# Predictions of a model fitted to DFT for real and hypothetical materials (not first-principles results)

Formula  Functional  Unrelaxed work of separation W_sep [J/m^2]
VSe₂/single-layer ZrSe₂ junction  ML-r2SCAN+rVV10  0.27
monolayer SnSe2 on Mo(110)  ML-r2SCAN+rVV10  6.36
W(100)/single-layer Sb₂Te₃ junction  ML-r2SCAN+rVV10  4.44
Ta(100)/single-layer MoS₂ junction  ML-r2SCAN+rVV10  3.34
HfSiS/single-layer MoSe₂ junction  ML-r2SCAN+rVV10  0.30
monolayer MoSi2N4 on Ta2Se  ML-r2SCAN+rVV10  0.34
Re(101̄0)/single-layer BiOCl junction  ML-r2SCAN+rVV10  0.64
ZrSiS/single-layer MoSSe (Se side down) junction  ML-r2SCAN+rVV10  0.30
RhTe₂/single-layer WSe₂ junction  ML-r2SCAN+rVV10  0.32
Mo(110)/single-layer α-In₂Se₃ (octahedral In down) junction  ML-r2SCAN+rVV10  5.16
Ag(111)/single-layer MoTe₂ junction  ML-r2SCAN+rVV10  0.78
Ag(100)/single-layer Bi₂Te₃ junction  ML-r2SCAN+rVV10  0.82
RuAl(110)/single-layer TiS₃ junction  ML-r2SCAN+rVV10  3.17
PdBi₂/single-layer InSe junction  ML-r2SCAN+rVV10  0.33
Os(101̄0)/single-layer GaTe junction  ML-r2SCAN+rVV10  1.57
Ti₃C₂Cl₂/single-layer α-In₂Se₃ (tetrahedral In down) junction  ML-r2SCAN+rVV10  0.22
VN(100)/single-layer GeS junction  ML-r2SCAN+rVV10  0.80
monolayer PdS2 on Mg(10-10)  ML-r2SCAN+rVV10  1.87
monolayer ZrSe2 on Nb(110)  ML-r2SCAN+rVV10  2.16
RuO₂(110)/single-layer WSi₂N₄ junction  ML-r2SCAN+rVV10  0.41
monolayer PbI2 on Hf(0001)  ML-r2SCAN+rVV10  2.65
Fe(110)/single-layer WSSe (Se side down) junction  ML-r2SCAN+rVV10  1.19
Ni(111)/single-layer ZrSe₂ junction  ML-r2SCAN+rVV10  1.33
monolayer WSSe (S side down) on Os(0001)  ML-r2SCAN+rVV10  1.36